Surrogate-model predictions

Within ML-predicted r²SCAN+rVV10, R-3m NaTmS2(0001) on Fm-3m MgSe(100) is found to have an ideal work of separation (W_sep) of 0.3 J m-2.
Within ML-predicted r²SCAN+rVV10, the Nb(110)/NaTaO3(001) interface (remark: this method failed a lab check: a work of adhesion's change between two substrates) is found to have a separation work of 1.9 J m-2.
Within ML-predicted r²SCAN+rVV10, the PtGe(101)/OsAl2(101) interface (remark: this method failed a lab check: work of separation) is found to have an ideal work of separation (W_sep) of 3.1 J m-2.
the SrCN2(01-12)/SiGe(110) interface was studied in ML-predicted r²SCAN+rVV10, where its ideal work of separation (W_sep) equals 1.2 J m-2.
Within ML-predicted r²SCAN+rVV10, the Mg(0001)/TaRu(101) interface is found to have an ideal work of separation (W_sep) of 2.6 J m-2.
the Mg(0001)/ZnSnAs2(110) interface was studied in ML-predicted r²SCAN+rVV10 (remark: this method failed a lab check: work of separation), where its ideal work of separation (W_sep) equals 1.1 J m-2.
the CuPd(110)/Ta3N5(110) interface was studied in ML-predicted r²SCAN+rVV10 (remark: this method failed its lab check), where its separation work equals 1.8 J m-2.
Within ML-predicted r²SCAN+rVV10, the TaRu(101)/Hf3AlN(001) interface is found to have an ideal work of separation (W_sep) of 4 J m-2.
Within ML-predicted r²SCAN+rVV10, Fm-3m Al(100) on P63/mmc Ru(10-10) is found to have an ideal work of separation (W_sep) of 4.7 J m-2.
the La10Si8O3(10-10)/tetragonal MoO2(100) interface was studied in ML-predicted r²SCAN+rVV10, where its ideal work of separation (W_sep) equals 1.8 J m-2.
Within ML-predicted r²SCAN+rVV10, the TbAs(100)/As2Se3(010) interface (remark: this method failed a lab check: work of separation) is found to have an ideal work of separation (W_sep) of 0.5 J m-2.
the HoS(100)/CuS(0001) interface was studied in ML-predicted r²SCAN+rVV10, where its ideal work of separation (W_sep) equals 2 J m-2.
Within ML-predicted r²SCAN+rVV10, the ScB12(110)/Ti2GaN(0001) interface is found to have an ideal work of separation (W_sep) of 5.8 J m-2.
Within ML-predicted r²SCAN+rVV10, the CaMg2As2(0001)/rhombohedral MoS2(0001) interface is found to have an ideal work of separation (W_sep) of 0.5 J m-2.
the TiN(001)/SrHfO3(001) interface was studied in ML-predicted r²SCAN+rVV10 (remark: this method failed a lab check: a work of adhesion's change between two substrates), where its separation work equals 1.2 J m-2.
Within ML-predicted r²SCAN+rVV10, the Ti2GaN(0001)/Ca2Pt3O8(0001) interface (remark: this method failed a lab check: work of separation) is found to have an ideal work of separation (W_sep) of 7.8 J m-2.
Within ML-predicted r²SCAN+rVV10, the LaS(100)/As2S3(010) interface (remark: this method failed a lab check: work of separation) is found to have an ideal work of separation (W_sep) of 1.2 J m-2.
Pm-3m CsHgF3(100) on P212121 Ag2GeO3(001) was studied in ML-predicted r²SCAN+rVV10, where its ideal work of separation (W_sep) equals 1.2 J m-2.
the Zr3Te(101)/InVO4(010) interface was studied in ML-predicted r²SCAN+rVV10 (remark: this method failed a lab check: work of separation), where its ideal work of separation (W_sep) equals 3.2 J m-2.
the TaP(101)/Hf3Si2(111) interface was studied in ML-predicted r²SCAN+rVV10, where its ideal work of separation (W_sep) equals 3.9 J m-2.
the Ga(010)/Al-terminated Ta2AlC(0001) interface was studied in ML-predicted r²SCAN+rVV10 (remark: this method has passed no lab check, and failed one on pairs that react), where its separation work equals 2.4 J m-2.
Within ML-predicted r²SCAN+rVV10, the Zr5Te6(10-10)/PrH2(111) interface is found to have an ideal work of separation (W_sep) of 1.3 J m-2.
the Ti(0001)/Sr3Ti2O7(001) interface was studied in ML-predicted r²SCAN+rVV10 (remark: this method failed a lab check: work of separation), where its ideal work of separation (W_sep) equals 1.9 J m-2.
the Ti5Se4(100)/Mo(110) interface was studied in ML-predicted r²SCAN+rVV10, where its ideal work of separation (W_sep) equals 2.1 J m-2.